Values estimated by a neural network.

We ran ML-r²SCAN+rVV10 on a (0001)-oriented surface of La$_4$Mg$_3$In (R$\bar{3}$m) and found that its work function Φ is 3.06 eV.
We ran ML-r²SCAN with HSE06 band edges on the H$_\text{i}$ defect in wurtzite-stannite CZSiS (optimal growth conditions for forming the defect) (remark: further charges may be stable) and found that its energy of defect formation with the Fermi level at the gap centre is 1.97 eV.
We ran ML-r²SCAN on Sn$_2$Bi$_4$I$_2$O$_9$ (P6$_3$cm) and found that its hole effective mass is 1.97 m_e.
When Li$_3$Sb(100) [Fm$\bar{3}$m] with a TiN(100) [Fm$\bar{3}$m] overlayer is calculated with ML-r²SCAN+rVV10 with HSE06 band edges (remark: this method failed a lab check), the φ$_{Bn}$ is 0.79 eV.